Surrogate-model predictions

formula  space group  system  functional  binding energy (Fermi level at the conduction band's bottom) [eV]
monoclinic HfO2  P21/c  one Br atom in place of a host O atom with the N interstitial as its nearest neighbour  estimated HSE06  0.35